Machine-learned estimates follow: all values approximate what the named method would give, and none is a calculation or measurement. Some random noise has been added.

ML-estimated HSE06 predicts the attachment energy (one extra neutral interstitial joining a neutral cluster, positive if bound) for an extra S atom between lattice sites held at a vacancy decorated with two Te on adjacent substitutional sites in Ge (Fd-3m) to be 2.4 eV.
In the ML-estimated HSE06 description of Br on the Te sublattice paired with a single S atom replacing Te at nearest-neighbour distance in ZnTe (F-43m), the pairing energy (isolated neutral defects minus neutral pair, positive if bound) is 0.28 eV.
The binding energy for the Ti-on-Hf substitution and interstitial C side by side in hafnon, HfSiO4 (remark: all defects neutral), according to ML-estimated HSE06, is 1.7 eV.
When the interface between Mo(110) and Si-ended CoSi(111) (FeSi structure) containing H at 1/4 monolayer coverage (remark: not checked against measurements) is treated with ML-estimated r2SCAN, the relaxed work of separation (cost per unit area of detaching the film, with the impurity on the more favourable face) is 3.0 J/m².
For the interfacial work of separation of Tl(0001)/rock salt-type TaN(110) with F impurities at 2.4e14 cm⁻² between film and substrate (remark: this method has passed no lab check, and failed one on pairs that react), ML-estimated r2SCAN+rVV10 yields 1.1 J/m².
Going by ML-estimated r2SCAN+rVV10, the work of separation (relaxed, with the impurity staying on whichever surface gives the lower energy) for YVO4(100) (zircon structure) coated with CuPd(110), with S at a dose of 3.4e14 cm^-2 at the boundary (remark: this method failed a lab check: a work of adhesion's change between two substrates) should be about 0.4 J/m².
The binding energy for a single Ni interstitial next to substitutional Sc in silicon (remark: all defects neutral), according to ML-estimated HSE06, is about 2.0 eV.
Applied to the CoAl(110)/C54-type TiSi2(111) stack with H at a coverage of 2/3 ML between the layers (remark: not checked against measurements), ML-estimated r2SCAN gives the work of separation as 1.16 J/m2.
If you need the segregation energy (minimum dopant energy over interface sites minus its energy within the semiconductor) for B occupying one Si site at the interface of TiAl2 (relaxed from COD 1528043) on Si(111) (remark: an idealized interface), ML-estimated r2SCAN gives about -0.55 eV.
Here the segregation energy per atom (most stable interface position minus a position inside the semiconductor) for an interface between YPd3 and Si(001) containing one Zn atom in an interstitial position (remark: an idealized interface) is given by ML-estimated r2SCAN as -1.8 eV.
The predicted defect-pair binding energy (all species neutral, positive for attraction) for the C_i defect and a single F atom replacing Te in adjacent positions in the ZnTe (F-43m) lattice, using ML-estimated HSE06, is 3.01 eV.
Within ML-estimated r2SCAN+rVV10, the work of separation (relaxed separated slabs minus the joined interface, per unit area, with the impurity on its preferred side) for NiAl(110) deposited over 5.4e14 atoms/cm² of N on VSi-ended A15-type V3Si(001) (remark: this method has passed no lab check, and failed one on pairs that react) comes to 3.1 J/m2.
The short answer is that the ML-estimated HSE06 neutral-pair binding energy (positive when the pair is more stable than its separate neutral parts) for a single Bi atom replacing Te immediately neighbouring As at a site normally held by Zn in zinc-blende ZnTe is 2.32 eV.
Turning to a film of Sn(100) on MoB2(10-14) (rhombohedral MoB2 structure) with 0.90 ML of Al at the interface (remark: this method has passed no lab check, and failed one on pairs that react), the ML-estimated r2SCAN+rVV10 interfacial work of separation amounts to 1.5 J/m2.
The entry for a vacant N site immediately neighbouring the Au_i defect in wurtzite GaN records the ML-estimated HSE06 neutral-state binding energy as 5.4 eV.
Within the ML-estimated HSE06 approximation, the pair stabilization energy (energy saved by combining two neutral defects into a neutral complex) for the C_O substitutional defect adjacent to one Ru atom in an interstitial position in hafnon, HfSiO4 takes the value 5.2 eV.
Using ML-estimated HSE06, we find that the pairwise binding energy for the nearest-neighbour configuration of interstitial Fe and Mo at an interstitial site in ZnS (remark: all defects neutral) is 2.0 eV.
In this work, the interface segregation energy (referenced to the dopant inside the semiconductor, negative if the best interface site attracts it) for a substitutional S atom located at the Si(001)/amorphous Zr0.7La0.3O1.85 boundary (remark: an idealized interface; a learned potential made the glass) at the ML-estimated r2SCAN level is about -0.8 eV.
